Estimates for ideal, clean interfaces

IrGe(011)/BaTe<sub>2</sub>(101) junction by estimated r²SCAN+rVV10 (remark: this method failed a lab check: work of separation) -> work of separation (WoS) 1.4 J/m^2
Cd(0001)/Gd<sub>2</sub>BiO<sub>2</sub>(101) junction by estimated r²SCAN+rVV10 -> work of separation (WoS) 0.6 J/m^2
hexagonal NbN(10-10)/Cu<sub>2</sub>GeTe<sub>3</sub>(121) junction by estimated r²SCAN+rVV10 -> work of separation (WoS) 0.6 J/m^2
Pt(111) on Ta2C(01−11) (anti-CdI2 structure) by estimated r²SCAN+rVV10 (remark: this method has passed no lab check, and failed one on pairs that react) -> interfacial cleavage energy 4.7 J/m^2
Mo<sub>2</sub>GaC(0001)/LaZn<sub>5</sub>(10-10) junction by estimated r²SCAN+rVV10 -> work of separation (WoS) 3.7 J/m^2
V<sub>2</sub>AlC(10-10)/WSi<sub>2</sub>(001) junction by estimated r²SCAN+rVV10 -> work of separation (WoS) 2.5 J/m^2
Y(0001) on TiC(110) (rock salt structure) by estimated r²SCAN+rVV10 (remark: this method has passed no lab check, and failed one on pairs that react) -> interfacial cleavage energy 4.3 J/m^2
Sc<sub>3</sub>InN(110)/InSb(110) junction by estimated r²SCAN+rVV10 (remark: this method failed a lab check: work of separation) -> work of separation (WoS) 2 J/m^2